Estimates for ideal, clean interfaces

surrogate r2SCAN+rVV10 predicts that F-43m NdPdBi(110) on Fm-3m CdF2(110) has a work of separation W_sep of 1.8 J m-2.